ML estimates for materials that may not exist (not simulated directly).

Compound, Symmetry, Case, Functional, Remark, Result
hexagonal YNb3Se6, P6_322, niobium-on-selenium antisite defect, ML-DD-RSH-CAM, further charges may be stable, (0/-) acceptor level above the valence band 0.62 eV
tetragonal HfSiS (001)/hexagonal ZnO (11-20) interface, -, -, ML-r2SCAN+rVV10 with HSE06 band edges, this method failed a lab check, n-type barrier height 0.15 eV
LiTaO3 (10−10) with an Al (111) overlayer, -, -, ML-r2SCAN+rVV10 with HSE06 band edges, -, n-type barrier height 0.71 eV
Ir(111) on RhSi(110) (FeSi structure), -, -, ML-r2SCAN+rVV10, this method failed a lab check, reversible work per unit area to separate the interface into two free surfaces 3.91 J/m²
(100) cubic Sr8Ru2Fe3Sb3O24 surface, Pm-3m, -, ML-r2SCAN meta-GGA, -, surface energy σ 1.23 J/m²
amorphous SiO2/HfO2 stack with an oxide layer whose cations are 50% boron and 50% beryllium, -, -, ML-r2SCAN meta-GGA, a learned potential made the glass; this method failed a lab check; the HfO2 is largely crystalline, Vt shift 0.005 V
cubic TaIrGe, F-43m, copper in an interstitial position, "an ML model of the study of a defect (r2SCAN, against HSE06's band edges)", further charges may be stable, "formation energy of the defect with the Fermi level at mid-gap, under growth conditions that favour it 2.30 eV"
tetragonal CaCeH5, I4_1md, -, ML-r2SCAN meta-GGA, without LO-TO splitting, highest phonon wavenumber at q = 0 (without LO–TO splitting) 1227 cm^-1
"a-Al–Si–O–N (23.3 at.% Al, 17.6 at.% Si, 37.3 at.% O and 21.9 at.% N)", -, -, ML-HSE06 hybrid DFT, a learned potential made the glass, estimated band gap Eg including band-tail states 4.27 eV
(001) tetragonal Li2Zr3CuC12 surface, P4_2/n, -, an ML model of the study of adsorption in HSE06+D4 (starting from r2SCAN's structures), -, E_ads of CO (HSE06+D4) -1.05 eV
amorphous Hf35La29Bi22Te14 oxide, -, -, ML-r2SCAN with HSE06's shift, a learned potential made the glass; this method failed a lab check, estimated band gap energy by the Tauc method 3.73 eV
orthorhombic PaOBr2, Pbam, -, ML-r2SCAN meta-GGA, -, hole effective mass 42 m_e
orthorhombic diarsenic pentoxide (As2O5), Pnma, chlorine incorporated on the oxygen sublattice, "an ML model of the study of a defect (r2SCAN+rVV10, against HSE06's band edges)", further charges may be stable, "formation energy of the defect with the Fermi level at mid-gap, under growth conditions that favour it 1.43 eV"
orthorhombic CsGdZnSe3, Cmcm, -, ML-r2SCAN+rVV10 and HSE06, -, static dielectric constant κ 10.3
"a-Si–Al–La–Sr–O (14.9 at.% Si, 13.4 at.% Al, 7.8 at.% La, 1.1 at.% Sr and 62.8 at.% O)", -, -, ML-r2SCAN meta-GGA, a learned potential made the glass, estimated band gap Eg including band-tail states 4.36 eV
monoclinic Fr2Zr5O11, C2/m, "neutral vacancy on the oxygen sublattice, oxygen-rich environment", ML-r2SCAN meta-GGA, -, E_f 6.23 eV
orthorhombic Ca2Hf3Ge4, Pnma, -, ML-r2SCAN meta-GGA, -, estimated energy band gap 0.00 eV
Sr4PtAu3, Pmm2, -, ML-r2SCAN meta-GGA, -, estimated energy band gap 0.00 eV
VAu2 contact on 3C-SiC (100), -, -, ML-r2SCAN with HSE06 band edges, this method failed a lab check, n-type barrier height 0.42 eV
orthorhombic Cu13Al3, Amm2, -, ML-r2SCAN meta-GGA, -, estimated energy band gap 0.00 eV
hexagonal SrPd5 (10-10)/cubic Sc3InN (100), -, -, ML-r2SCAN+rVV10, this method failed a lab check, work per unit area to separate the interface into two free surfaces 4.05 J/m²
rhombohedral Ni2BiAs, R-3m, -, ML-HSE06 hybrid DFT, -, estimated energy band gap 0.00 eV
monoclinic Pd8PtCu2, C2/m, -, ML-DFT (PBEsol), -, elastic shear modulus 59 GPa
(001) monoclinic ScGeF7 surface, P2_1/m, -, ML-r2SCAN meta-GGA, -, VBM depth below vacuum 10.27 eV